Estimates for ideal, clean interfaces

{"formula": "hexagonal LiPd (10-11)/cubic CsAu (110)", "xc": "ML-predicted r²SCAN+rVV10", "remark": "this method failed a lab check: work of separation", "work of separation [J/m²]": 0.95}
{"formula": "hexagonal C (0001)/MoSi2-type OsAl2 (101)", "xc": "ML-predicted r²SCAN+rVV10", "remark": "this method failed a lab check: work of separation", "work of separation [J/m²]": 0.45}
{"formula": "monoclinic TaSe3 (001)/tetragonal BiOI (001)", "xc": "ML-predicted r²SCAN+rVV10", "remark": "this method failed a lab check: work of separation", "work of separation [J/m²]": 0.2}
{"formula": "cementite-type Cr3C (010)/α-Ti3AlC2 (0001)", "xc": "ML-predicted r²SCAN+rVV10", "work of separation [J/m²]": 5.31}
{"formula": "rock-salt NbN (100)/L12 NbRh3 (100)", "xc": "ML-predicted r²SCAN+rVV10", "work of separation [J/m²]": 3.36}
{"formula": "P212121 BaGeO3(001) on I-4 InPS4(100)", "xc": "ML-predicted r²SCAN+rVV10", "work of separation [J/m²]": 0.3}
{"formula": "orthorhombic Pd2B (110)/orthorhombic Ag3PS4 (100)", "xc": "ML-predicted r²SCAN+rVV10", "remark": "this method failed a lab check: work of separation", "work of separation [J/m²]": 1.49}
{"formula": "cubic NiAl (111)/body-centered cubic V (100)", "xc": "ML-predicted r²SCAN+rVV10", "work of separation [J/m²]": 4.32}
{"formula": "cubic LaCd (110)/cubic ZnAl2O4 (110)", "xc": "ML-predicted r²SCAN+rVV10", "remark": "this method failed a lab check: work of separation", "work of separation [J/m²]": 1.6}
{"formula": "tetragonal ZrH2 (101)/orthorhombic BaZnOS (110)", "xc": "ML-predicted r²SCAN+rVV10", "remark": "this method failed a lab check: work of separation", "work of separation [J/m²]": 1.79}
{"formula": "orthorhombic Ba2ZnSb2 (110)/monoclinic YTaO4 (010)", "xc": "ML-predicted r²SCAN+rVV10", "work of separation [J/m²]": 0.45}
{"formula": "cubic YH2 (111)/orthorhombic PdGe (111)", "xc": "ML-predicted r²SCAN+rVV10", "work of separation [J/m²]": 2.04}
{"formula": "cubic TbHg (111)/orthorhombic OsAs2 (101)", "xc": "ML-predicted r²SCAN+rVV10", "remark": "this method failed a lab check: work of separation", "work of separation [J/m²]": 2.85}
{"formula": "orthorhombic YGe3 (001)/cubic Na2S (111)", "xc": "ML-predicted r²SCAN+rVV10", "remark": "this method failed a lab check: work of separation", "work of separation [J/m²]": 0.55}
{"formula": "orthorhombic ScAlO3 (001)/tetragonal SrO2 (001)", "xc": "ML-predicted r²SCAN+rVV10", "work of separation [J/m²]": 0.94}
{"formula": "Zn (0001)/CaO (001) stack", "xc": "ML-predicted r²SCAN+rVV10", "remark": "this method failed a lab check: a work of adhesion's change between two substrates", "work of separation [J/m²]": 0.75}
{"formula": "cubic LaPb3 (111)/trigonal Nd2O2S (0001)", "xc": "ML-predicted r²SCAN+rVV10", "remark": "this method failed a lab check: work of separation", "work of separation [J/m²]": 0.76}
{"formula": "tetragonal MnIr (110)/hexagonal K3Sb (10-10)", "xc": "ML-predicted r²SCAN+rVV10", "remark": "this method failed a lab check: work of separation", "work of separation [J/m²]": 1.22}
{"formula": "P63/mmc Ti(10-11) on I4/mmm MoSi2(110)", "xc": "ML-predicted r²SCAN+rVV10", "work of separation [J/m²]": 4.45}
{"formula": "Al(001) on YVO4(100) (zircon structure)", "xc": "ML-predicted r²SCAN+rVV10", "remark": "this method failed a lab check: a work of adhesion's change between two substrates", "work of separation [J/m²]": 0.78}
{"formula": "ε-Ni3N (10-11)/B3 BeTe (100)", "xc": "ML-predicted r²SCAN+rVV10", "remark": "this method failed a lab check: work of separation", "work of separation [J/m²]": 2.63}
{"formula": "hexagonal Ru (10-10)/orthorhombic AlGaN2 (100) [wurtzite (11-20)]", "xc": "ML-predicted r²SCAN+rVV10", "remark": "this method failed a lab check: work of separation", "work of separation [J/m²]": 2.63}
{"formula": "tetragonal Hf2Si (101)/cubic GeTe (100)", "xc": "ML-predicted r²SCAN+rVV10", "remark": "this method failed a lab check: work of separation", "work of separation [J/m²]": 2.59}
{"formula": "cubic Mo3Ge (100)/MgCu2-type HfMo2 (100)", "xc": "ML-predicted r²SCAN+rVV10", "work of separation [J/m²]": 5.2}